Estimated by a model fitted to DFT

bixbyite In₂O₃, lithium-tin pair (Li_In–Sn_In) by estimated DFT-HSE06 → association energy ((Li_In–Sn_In)⁰ from Li_In⁻ + Sn_In⁺, energy released on pairing) 0.57 eV
monoclinic HfO₂, hafnium-titanium pair (Hf_O–Ti_Hf) by ML-estimated DFT-HSE06 (remark: shallow levels aren't counted) → (2-/3-) defect level below the bottom of the conduction band 0.08 eV
zircon (ZrSiO₄), boron-fluorine pair (B_Zr–F_O) by surrogate DFT-HSE06 → association energy ((B_Zr–F_O)²⁻ from B_Zr⁻ + F_O⁻, energy released on pairing) 0.94 eV
diamond cubic Si (Fd-3m), Sb on Si's site next to interstitial Mn by estimated DFT-HSE06 → association energy ((Sb_Si–Mnᵢ)⁺ from Sb_Si⁺ + Mnᵢ⁰, energy released on pairing) 0.07 eV
zinc-blende InP (F-43m), vacancy of In next to interstitial O by ML-estimated DFT-HSE06 → association energy (neutral pair from neutral constituents, energy released on pairing) 1 eV
quartz (SiO₂) (P3₂21), aluminum-hydrogen pair (Al_Si–Hᵢ) by estimated DFT-HSE06 → association energy ((Al_Si–Hᵢ)²⁻ from Al_Si⁻ + Hᵢ⁻, energy released on pairing) -0.9 eV
alpha-Al₂O₃, germanium-sodium pair (Ge_Al–Naᵢ) by ML-estimated DFT-HSE06 (remark: shallow levels aren't counted) → (0/2-) defect level above the top of the valence band 7.13 eV
4H-SiC (P6₃mc), fluorine-silicon pair (Fᵢ–Siᵢ) by ML-estimated DFT-HSE06 → association energy (neutral pair from neutral constituents, energy released on pairing) 3.61 eV